Approximate values: calculated results with some random noise added.

At the approximate LDA (Quantum ESPRESSO, on a learned potential's structure) level, the segregation energy per defect for a Σ11(332) grain boundary in copper with phosphorus occupying interstitial position 1 is -0.31 eV.
For a complex of a La-on-Hf substitution and a La-on-Hf substitution in ferroelectric orthorhombic HfO$_{2}$, we find the approximate HSE06 hybrid DFT charge-state transition level (0/2-) under the CBM to be 5.63 eV.
The pair binding energy for neutral pair from neutral constituents (isolated defects minus complex) obtained with approximate HSE06 hybrid DFT for a complex of the As vacancy and the Al vacancy in B3 AlAs (remark: v_Al can rearrange into a lower defect) is about 3.33 eV.
For reference, the approximate r²SCAN+rVV10 with HSE06 band edges p-type barrier height for cubic HfPdSn(100) contacted by cubic LaMg(100) (remark: this method failed a lab check: a barrier's change between two metals on one substrate) is 0.82 eV.
The ΔE$_{seg}$ (deepest site) obtained with approximate r2SCAN meta-GGA for rhodium containing dissolved titanium at 400 kelvin is about 0.02 eV.
The migration barrier in all three dimensions obtained with approximate HSE06 hybrid DFT for diffusion of interstitial Ge in ZnS (F$\bar{4}$3m, zinc-blende, q=+2) (remark: The lowest form's or the saddle's largest moves, in the smaller cell and then in HSE06, add up to over 0.8 Å, so HSE06's value is less sure) is about 0.50 eV.
According to approximate r2SCAN meta-GGA, the migration energy barrier E$_{m}$ parallel to the (0 0 1) plane for B migration by the interstitial mechanism in WS2 (P63/mmc, bulk 2H, charge -1) equals about 1.76 eV.
Note on the InP–In$_{0.5625}$Al$_{0.4375}$As$_{0.75}$P$_{0.25}$ heterointerface, strained to InP (001): valence band offset (first layer relative to the second layer) with approximate HSE06+SOC is about -0.04 eV.
The entry for a complex of a Si-on-Al substitution and a Ga-on-Al substitution in α-Al$_{2}$O$_{3}$ records the approximate HSE06 hybrid DFT metastable charge-state transition level (-/2-) under the CBM as about 0.33 eV.
The approximate HSE06 hybrid DFT result for the pair binding energy for neutral pair from neutral constituents (isolated defects minus complex) of a complex of interstitial F and a Ge-on-In substitution in bixbyite In$_{2}$O$_{3}$ (Ia$\bar{3}$) (remark: Ge_In–F_i can rearrange into a lower defect; F_i can rearrange into a lower defect) is 2.07 eV.
In this work, the charge-state transition level (0/-) referenced to the VBM for a complex of a Sr-on-Zr substitution and a La-on-Zr substitution in monoclinic ZrO$_{2}$ (P2$_{1}$/c) (remark: the host may rearrange around La_Zr–Sr_Zr(0); the host may rearrange around La_Zr–Sr_Zr(-1)) at the approximate HSE06 hybrid DFT level is 0.44 eV.
The approximate HSE06 hybrid DFT result for the pair binding energy for Fermi level at the host's own trapped hole's level (isolated defects minus complex) of a complex of a Sr-on-Zr substitution and a N-on-O substitution in monoclinic ZrO$_{2}$ (P2$_{1}$/c) (remark: N_O–Sr_Zr(+5) may not be converged; the host may rearrange around Sr_Zr(+2)) is 0.60 eV.
Within the approximate HSE06 hybrid DFT approximation, the migration barrier height along [0 0 1] for diffusion of interstitial In in ZrSiO$_{4}$ (I4$_{1}$/amd, zircon-type, q=+3) takes the value about 0.43 eV.
For P-3m1 La2O3(01-11) on Pbca HfO2(010), the conduction band offset (film relative to the substrate) expected from approximate r²SCAN+rVV10 with HSE06 band edges is 0.99 eV.
Question: For the Ru (10$\bar{1}$3) grain boundary with C at interstitial site 1, what is the segregation energy per defect in approximate LDA (VASP, on a learned potential's structure, mesh ang: 32)? Answer: about -0.86 eV.
The approximate r2SCAN meta-GGA result for the migration barrier height along [1 0 $\bar{1}$] of Ge migration by the vacancy mechanism in TiSi2 (Fddd, C54, on Ti's site, paired with a vacancy of Ti) is 2.8 eV.
According to approximate r²SCAN+rVV10, the W$_{sep}$ for cubic SrPd$_{2}$(111) grown on tetragonal PbTiO$_{3}$(100) (remark: this method failed a lab check: work of separation) equals about 1.19 J m-2.
Result for Tl_Ge or Tl_Si at the interface between Si and the Si$_{0.75}$Ge$_{0.25}$(001) substrate (at a coverage of 1.66 × 10¹⁴ atoms cm⁻²) (remark: the alloy is an ordered stand-in), approximate r2SCAN meta-GGA level, ΔE$_{seg}$ (Si$_{0.75}$Ge$_{0.25}$ bulk → interface): -0.03 eV.
